Estimates for ideal, clean interfaces

* P6/mmm AlB2(10-11) on C2/c VS4(11-1): ML-r2SCAN+rVV10 (remark: this method failed a lab check: work of separation) W_sep 1.8 J/m2
* Nd2S3(101) covered by ScAl3(110): ML-r2SCAN+rVV10 (remark: this method failed a lab check: work of separation) W_sep 1.2 J/m2
* P-31m Ta2N(10-10) on P63/mmc Zr(10-10): ML-r2SCAN+rVV10 W_sep 4.7 J/m2
* NaF(100) covered by TiRu(100): ML-r2SCAN+rVV10 (remark: this method failed a lab check: work of separation) W_sep 1.3 J/m2